Machine-learning estimates for known or invented materials (not first-principles results):

At the ML-r2SCAN meta-GGA level, a neutral C vacancy in NbV3C2As2 (P3m1) (C-rich) shows a formation energy E_f of 1.16 eV.

At the ML-r2SCAN meta-GGA level, a neutral U vacancy defect in Ra₂ScUO₆ (Fm-3m) (U-rich) shows a formation energy E_f of 11.22 eV.

At the ML-r2SCAN meta-GGA level, a neutral C vacancy defect in Zr₄TaC₅ (R-3m) (C-rich) shows a formation energy E_f of 0.64 eV.

According to ML-r2SCAN meta-GGA, a neutral O vacancy defect in ZrTiO₄ (Pc) (O-rich) has a formation energy E_f of 5.80 eV.

At the ML-r2SCAN meta-GGA level, a neutral Sn vacancy defect in Cd₂Sn₃O₈ (P4₃32) (Sn-rich) shows a formation energy E_f of 10.00 eV.

According to ML-r2SCAN+rVV10, a neutral Zn vacancy defect in Mg₃ZnS₄ (P-43m) (Zn-rich) has a formation energy E_f of 5.28 eV.

At the ML-r2SCAN meta-GGA level, a neutral N vacancy defect in CaYHfN₃ (P3₁12) (N-rich) shows a formation energy E_f of 3.45 eV.

According to ML-r2SCAN meta-GGA, a neutral Ru vacancy defect in Hf₂In₃HRu₉N (I4/mmm) (Ru-rich) has a formation energy E_f of 0.50 eV.

At the ML-r2SCAN+rVV10 level, a neutral N vacancy in Y7UN8 (P-62m) (N-rich) shows a formation energy E_f of 4.15 eV.

At the ML-r2SCAN meta-GGA level, a neutral O vacancy in MgNb3O8 (P1) (O-rich) shows a formation energy E_f of 5.48 eV.

According to ML-r2SCAN meta-GGA, a neutral B vacancy defect in Be₃B₄ (Immm) (B-rich) has a formation energy E_f of 0.80 eV.

According to ML-r2SCAN meta-GGA, a neutral C vacancy defect in Nb₄AlC₂ (P6₃/mmc) (C-rich) has a formation energy E_f of 2.40 eV.

At the ML-r2SCAN meta-GGA level, a neutral O vacancy defect in YIn₂(BO₃)₃ (C2/c) (O-rich) shows a formation energy E_f of 5.62 eV.

At the ML-r2SCAN meta-GGA level, a neutral Mo vacancy defect in TiMoNi₆ (Pmm2) (Mo-rich) shows a formation energy E_f of 2.11 eV.

According to ML-r2SCAN meta-GGA, a neutral O vacancy defect in Ca₂InTaO₆ (Fm-3m) (O-rich) has a formation energy E_f of 4.91 eV.

At the ML-r2SCAN+rVV10 level, a neutral Se vacancy defect in Na₄Ge₂Se₅ (P-1) (Se-rich) shows a formation energy E_f of 1.59 eV.

According to ML-r2SCAN meta-GGA, a neutral B vacancy defect in Zr₉ScB (I4/mcm) (B-rich) has a formation energy E_f of 1.69 eV.

At the ML-HSE06+D3 level, a neutral Se vacancy defect in BiSe₂ (C2/m) (Se-rich) shows a formation energy E_f of 0.70 eV.

According to ML-r2SCAN meta-GGA, a neutral Cu vacancy defect in ZrCu₇In₅ (Imm2) (Cu-rich) has a formation energy E_f of 0.29 eV.

According to ML-r2SCAN meta-GGA, a neutral Ru vacancy defect in LaGd₃Tb₄Ru₈ (R-3m) (Ru-rich) has a formation energy E_f of 0.43 eV.

At the ML-r2SCAN+rVV10 level, a neutral Te vacancy defect in Cu₂HgSrTe₃S (Cm) (Te-rich) shows a formation energy E_f of 0.77 eV.

At the ML-r2SCAN meta-GGA level, a neutral C vacancy defect in PaB₂C (I4₁/amd) (C-rich) shows a formation energy E_f of 2.08 eV.

At the ML-DFT (PBEsol) level, a neutral N vacancy in Li13Zn11N12 (P1) (N-rich) shows a formation energy E_f of 0.23 eV.

According to ML-r2SCAN+rVV10, a neutral Si vacancy defect in Al₂SiTe (I-42d) (Si-rich) has a formation energy E_f of 2.86 eV.

At the ML-r2SCAN meta-GGA level, a neutral Ga vacancy defect in Ga₃Ni₂Ge₃ (Cmcm) (Ga-rich) shows a formation energy E_f of 0.26 eV.

At the ML-r2SCAN meta-GGA level, a neutral N vacancy defect in CaZr₂₀Sc₆N₂₇ (Fm-3m) (N-rich) shows a formation energy E_f of 2.93 eV.

At the ML-r2SCAN meta-GGA level, a neutral O vacancy in CaY2Ag2O5 (P21/c) (O-rich) shows a formation energy E_f of 3.90 eV.

According to ML-r2SCAN meta-GGA, a neutral Zn vacancy in Ca18Zn3Si2Sb4 (Pc) (Zn-rich) has a formation energy E_f of 0.80 eV.

At the ML-r2SCAN meta-GGA level, a neutral O vacancy in InAl3O6 (Ibam) (O-rich) shows a formation energy E_f of 5.11 eV.

At the ML-r2SCAN+rVV10 level, a neutral Zn vacancy defect in Mn₃ZnSe₄ (P-43m) (Zn-rich) shows a formation energy E_f of 3.50 eV.

According to ML-r2SCAN meta-GGA, a neutral N vacancy defect in Th₃USiN₈ (P1) (N-rich) has a formation energy E_f of 1.14 eV.

At the ML-r2SCAN meta-GGA level, a neutral C vacancy defect in HfZr₂Ga₄C₆ (R-3m) (C-rich) shows a formation energy E_f of -0.25 eV.